# Values estimated by a neural network for real and hypothetical materials (not simulated directly)

intermetallic MnRhSn (space group #156) | ML-r²SCAN | plasma frequency: 4.74 eV
intermetallic MnRh$_8$Zn$_2$ (space group #12) | ML-r²SCAN | plasma frequency: 2.72 eV
intermetallic YMg$_2$Cu$_3$ (space group #123) | ML-r²SCAN | plasma frequency: 6.06 eV
Hf2Rh5Ir2 (space group P-1) | ML-r²SCAN | plasma frequency: 3.68 eV
CaGaSb (calcium gallium antimonide) (space group #63) | ML-r²SCAN+rVV10 | plasma frequency: 0.93 eV
intermetallic Pa$_3$Pd$_2$Ga$_3$ (space group #189) | ML-r²SCAN | plasma frequency: 2.55 eV
intermetallic Ca$_2$Pd$_2$Rh (space group #65) | ML-r²SCAN | plasma frequency: 4.12 eV
intermetallic Rh$_7$Fe (space group #225) | ML-r²SCAN | plasma frequency: 6.60 eV